| formula | method | remark | p-SBH [eV] |
|---|---|---|---|
| TiRe/ZnO(10-10) Schottky contact | ML-r2SCAN with HSE06 band edges | this method failed a lab check | 2.7 |
| LaSn3/AlGaN2(0001) Schottky contact | ML-r2SCAN with HSE06 band edges | this method failed a lab check | 2.7 |
| TiB/AlP(110) Schottky contact | ML-r2SCAN with HSE06 band edges | this method failed a lab check | 1.7 |
| TiRh3/Si(100) Schottky contact | ML-r2SCAN with HSE06 band edges | this method failed a lab check | 0.5 |
| ZrAl3/AlGaN2(0001) Schottky contact | ML-r2SCAN with HSE06 band edges | this method failed a lab check | 3.0 |
| Ti3Pd5/Si(110) Schottky contact, with Al segregated at the interface | ML-r2SCAN with HSE06 band edges | this method failed a lab check | 0.6 |
| ErPt3/c-BN(001) Schottky contact | ML-r2SCAN with HSE06 band edges | this method failed a lab check; 4f levels left out | 2.2 |
| V3Pd/AlGaSb2(110) Schottky contact | ML-r2SCAN with HSE06 band edges | this method failed a lab check | 0.4 |
| ErS/Ge(100) Schottky contact | ML-r2SCAN with HSE06 band edges | this method failed a lab check; 4f levels left out | 0.0 |
| CoGa/diamond(111) Schottky contact | ML-r2SCAN with HSE06 band edges | this method failed a lab check | 1.1 |
| ErS/6H-SiC(000-1) Schottky contact | ML-r2SCAN with HSE06 band edges | this method failed a lab check; 4f levels left out | 0.5 |
| ScIr2/Ge(100) Schottky contact | ML-r2SCAN with HSE06 band edges | this method failed a lab check | 0.3 |
| VSb2/ZnO(10-10) Schottky contact | ML-r2SCAN with HSE06 band edges | this method failed a lab check | 2.6 |
| Pt7Cu/Si(100) Schottky contact | ML-r2SCAN with HSE06 band edges | this method failed a lab check | 0.5 |
| VPt2/β-Ga2O3(001) Schottky contact | ML-r2SCAN with HSE06 band edges | this method failed a lab check | 3.7 |
| V2AlC/AlN(000-1) Schottky contact | ML-r2SCAN with HSE06 band edges | this method failed a lab check | 3.8 |
| LaGe on Ge(111) | ML-r2SCAN with HSE06 band edges | this method failed a lab check | 0.1 |
| ZrNi3 on H-terminated diamond(001) | ML-r2SCAN with HSE06 band edges | this method failed a lab check | 1.0 |
| ScRu/GaN(10-10) Schottky contact | ML-r2SCAN with HSE06 band edges | this method failed a lab check | 2.3 |
| VSi2 on 4H-SiC(000-1) | ML-r2SCAN with HSE06 band edges | this method failed a lab check | 1.6 |
| TaS2/AlGaN2(10-10) Schottky contact | ML-r2SCAN with HSE06 band edges | this method failed a lab check | 2.2 |
| ScAl3/InAs(100) Schottky contact | ML-r2SCAN with HSE06 band edges | this method failed a lab check | 0.8 |
| Ta2Se/SiGe(110) Schottky contact | ML-r2SCAN with HSE06 band edges | this method failed a lab check | 0.4 |
| TiIr on SiGe(110) | ML-r2SCAN with HSE06 band edges | this method failed a lab check | 0.4 |